Learned estimates of DFT results for real and hypothetical materials

With an ML model of a learned potential, we obtain for amorphous Sb36La34Ta21Nb9 oxide a density ρ of 5.7 g cm⁻³.
Calculations on Te$_{77}$As$_{13}$Ga$_{10}$ glass with an ML model of a learned potential yield a density ρ of 5.5 g cm⁻³.
With an ML model of a learned potential, we obtain for S$_{85}$Se$_7$As$_4$Sb$_4$ glass a density ρ of 2.4 g cm⁻³.
Calculations on Al$_{0.58}$Si$_{0.28}$La$_{0.14}$O$_{0.93}$N$_{0.48}$ glass with an ML model of a learned potential yield a density ρ of 3.6 g cm⁻³.
Calculations on Al$_2$O$_3$-Sc$_2$O$_3$-SiO$_2$ glass (28.4 mol% Sc$_2$O$_3$ and 27.6 mol% SiO$_2$, balance Al$_2$O$_3$) with an ML model of a learned potential yield a density ρ of 3.1 g cm⁻³.
With an ML model of a learned potential, we obtain for amorphous Si85Sc11La4 oxide a density ρ of 2.5 g cm⁻³.
With an ML model of a learned potential, we obtain for amorphous Sc54Al46 oxynitride with 26% N a density ρ of 3.5 g cm⁻³.
Calculations on amorphous Si59Sc41 oxide with an ML model of a learned potential yield a density ρ of 2.8 g cm⁻³.
Calculations on As$_{63}$Ga$_{26}$Te$_{11}$ glass with an ML model of a learned potential yield a density ρ of 4.9 g cm⁻³.
With an ML model of a learned potential, we obtain for Te$_{57}$Se$_{19}$As$_{18}$Sb$_6$ glass a density ρ of 5.4 g cm⁻³.
With an ML model of a learned potential, we obtain for Si$_{0.89}$Sr$_{0.11}$O$_{1.37}$N$_{0.34}$ glass a density ρ of 2.7 g cm⁻³.
Calculations on Se$_{82}$Te$_{11}$Ge$_7$ glass with an ML model of a learned potential yield a density ρ of 4.3 g cm⁻³.
Calculations on amorphous Si50Mg35Al15 oxide with an ML model of a learned potential yield a density ρ of 2.5 g cm⁻³.
Calculations on Si$_{0.74}$La$_{0.19}$Ti$_{0.07}$O$_{1.05}$N$_{0.57}$ glass with an ML model of a learned potential yield a density ρ of 3.5 g cm⁻³.
Calculations on Te$_{76}$As$_{16}$Ge$_8$ glass with an ML model of a learned potential yield a density ρ of 5.5 g cm⁻³.
With an ML model of a learned potential, we obtain for Se$_{61}$Si$_{17}$Te$_{16}$As$_6$ glass a density ρ of 3.9 g cm⁻³.
Calculations on S$_{62}$Ge$_{23}$Si$_{15}$ glass with an ML model of a learned potential yield a density ρ of 2.4 g cm⁻³.
Calculations on As$_{41}$Se$_{31}$Te$_{22}$Si$_6$ glass with an ML model of a learned potential yield a density ρ of 4.5 g cm⁻³.
Calculations on Si$_{0.89}$La$_{0.11}$O$_{1.21}$N$_{0.49}$ glass with an ML model of a learned potential yield a density ρ of 3.0 g cm⁻³.
With an ML model of a learned potential, we obtain for Se$_{83}$Si$_8$Sb$_5$Ga$_4$ glass a density ρ of 4.1 g cm⁻³.
Calculations on amorphous Ge50Si9S41 with an ML model of a learned potential yield a density ρ of 3.4 g cm⁻³.
Calculations on Si$_{0.48}$Y$_{0.44}$Al$_{0.08}$O$_{1.44}$N$_{0.2}$ glass with an ML model of a learned potential yield a density ρ of 3.8 g cm⁻³.
Calculations on SiO$_2$-Y$_2$O$_3$-MgO glass (14.6 mol% MgO and 12.4 mol% Y$_2$O$_3$, balance SiO$_2$) with an ML model of a learned potential yield a density ρ of 3.0 g cm⁻³.
With an ML model of a learned potential, we obtain for amorphous Y48Si30Co22 oxide a density ρ of 4.2 g cm⁻³.
With an ML model of a learned potential, we obtain for S$_{36}$Se$_{27}$Ge$_{19}$As$_{18}$ glass a density ρ of 3.3 g cm⁻³.
Calculations on MgO-doped SiO$_2$ glass (7 mol% MgO) with an ML model of a learned potential yield a density ρ of 2.2 g cm⁻³.
Calculations on amorphous Si58Ba42 oxynitride with 29% N with an ML model of a learned potential yield a density ρ of 4.0 g cm⁻³.
With an ML model of a learned potential, we obtain for TiO$_2$-SiO$_2$-MgO glass (39 mol% SiO$_2$ and 16 mol% MgO, balance TiO$_2$) a density ρ of 3.2 g cm⁻³.
With an ML model of a learned potential, we obtain for Mg$_{0.96}$Sc$_{0.04}$O$_{0.81}$N$_{0.14}$ glass a density ρ of 2.9 g cm⁻³.
Calculations on amorphous As37Sb16Se47 with an ML model of a learned potential yield a density ρ of 4.6 g cm⁻³.
Calculations on Al$_2$O$_3$-SiO$_2$-La$_2$O$_3$ glass (32.4 mol% Al$_2$O$_3$ and 5.5 mol% La$_2$O$_3$, balance SiO$_2$) with an ML model of a learned potential yield a density ρ of 2.9 g cm⁻³.
Calculations on Ge$_{0.65}$Al$_{0.29}$Ta$_{0.06}$O$_{1.02}$N$_{0.58}$ glass with an ML model of a learned potential yield a density ρ of 4.1 g cm⁻³.